Predictions of a model fitted to DFT for known or invented materials:

ML-r2SCAN meta-GGA run on Ni3Zn on amorphous HfO2 (remark: a learned potential made the glass; this method failed a lab check) finished: EWF = 4.13 eV
ML-r2SCAN+rVV10 with HSE06 band edges run on tungsten(110)/scandium nitride (001) stack finished: Schottky barrier height for electrons = -0.32 eV
ML-r2SCAN meta-GGA run on Ba3HfSe5 (space group C2/m, monoclinic) finished: r2SCAN-BTE orientationally averaged lattice thermal conductivity at room temperature in the isotopically pure limit = 0.87 W/(m K)
ML-r2SCAN meta-GGA run on TaNi (space group P4/nmm), (110) surface finished: workfunction = 4.70 eV
ML-HSE06 hybrid DFT run on AlCuSe3Zn (space group C222_1, orthorhombic), (010) surface plane, from the bulk band edges finished: ionisation energy = 5.92 eV
ML-r2SCAN+rVV10 run on YMgAgSe3 (space group R-3) finished: formation enthalpy = -1.40 eV atom⁻¹
ML-r2SCAN+rVV10, quasi-harmonic to first order run on CuGeKS3 (space group P222_1, orthorhombic) finished: r2SCAN-calculated average linear thermal expansivity at room temperature = 19.6 ppm/°C
ML-r2SCAN meta-GGA run on AgHfSc2 (space group P4/mmm, tetragonal) finished: shear modulus of elasticity = 38.1 GPa
ML-r2SCAN+rVV10 run on P-3m1 SnSe2(0001) on P63/mmc SrIn2P2(0001) (remark: this method failed a lab check) finished: work of separation W_sep = 1.20 J m⁻²
ML-r2SCAN, quasi-harmonic to first order run on Al13Li3PdPt (space group Fddd, orthorhombic) finished: r2SCAN-calculated average linear thermal expansivity at room temperature = 15.4 ppm/°C
ML-HSE06 hybrid DFT run on Si–Sc–Ta–Al–O–N glass (13.3 at.% Si, 12.5 at.% Sc, 8.5 at.% Ta, 2.6 at.% Al, 48.6 at.% O and 14.5 at.% N) (remark: a learned potential made the glass) finished: predicted E_gap (incl. tail states) = 4.00 eV
ML-r2SCAN meta-GGA run on Ba6InPdRh (space group P312, trigonal) finished: plasma energy ħω_p = 1.73 eV
ML-r2SCAN with hybrid band edges run on 1L-WS2–a-Al0.9Lu0.1O1.5 interface (remark: a learned potential made the glass; this method failed a lab check) finished: conduction band offset (Al0.9Lu0.1O1.5 relative to WS2) = 1.92 eV
ML-r2SCAN meta-GGA run on Pd2ScSi2 (space group I4/mmm, tetragonal) finished: electrical resistivity at 300 K = 16.9 uOhm cm
ML-r2SCAN+rVV10 with HSE06 band edges run on P-3m1 Ta2C(01-11) on P-3m1 HfS2(0001) (remark: this method failed a lab check) finished: Schottky barrier height for electrons = 0.25 eV
ML-r2SCAN+rVV10 run on K2Sc2Sb2S (space group I4/mmm), (110) surface finished: surface formation energy = 0.52 J m⁻²